Estimates from a network trained on simulations (not simulated directly).

Calculations on Zr₂Ni (space group Cmcm) with ML-DFT (r2SCAN) yield a total solar absorptance of an opaque surface of 36.2 %.
With ML-DFT (r2SCAN), we obtain for Y₂Ti₂Cu₂Au₁₉ (space group I4₁md) a total solar absorptance of an opaque surface of 37.1 %.
With ML-DFT (r2SCAN), we obtain for V₅W₁₁ (space group P4/mmm) a total solar absorptance of an opaque surface of 36.4 %.
Calculations on SrZn₃Ga₂ (space group Cmcm) with ML-DFT (r2SCAN) yield a total solar absorptance of an opaque surface of 34.8 %.